formula  space group  theory  predicted band gap [eV]
Y12TeMoO24  R-3, #148  ML-G0W0 with spin-orbit coupling  4.13
LiScHfZrS6  R3  ML-hybrid DFT (HSE06)  2.34
ZrIrBi intermetallic  F-43m, #216  ML-hybrid DFT (HSE06)  0.95
bismuth zinc nitride BiZn3N3  P6_3/mmc, #194  an ML model of an optimally tuned hybrid with spin-orbit coupling  1.04